Estimated by a model fitted to DFT

{"compound": "film of cubic RuAl (110) on trigonal Ta2C (01-11)", "method": "estimated r2SCAN+rVV10", "work of separation [J/m²]": 4.42}
{"compound": "film of tetragonal YSi2 (001) on L21 Co2MnAl (100)", "method": "estimated r2SCAN+rVV10", "work of separation [J/m²]": 4.5}